Approximate values from a learned model for known or invented materials (not first-principles results).

| compound | symmetry | theory | bulk elastic modulus [GPa] |
|---|---|---|---|
| InEu2Zn | P-4 | ML-r2SCAN+rVV10 | 37.0 |